Estimates, from a fitted model

# ML-estimated formation enthalpy [eV per atom]; ML-estimated elastic modulus [GPa]; ML-estimated bulk modulus B [GPa]
K4ZrS4 -1.6 22 20.6
Nb3O -1.1 250 226
Ta9La2 0.09 110 118
Cr3S2 -0.61 140 103
Na3Se2 -1.1 36 28.9
TiTl3 0.02 52 59
ScSn3 -0.45 50 61
Sc0.33Y1.67O3 -3.9 190 154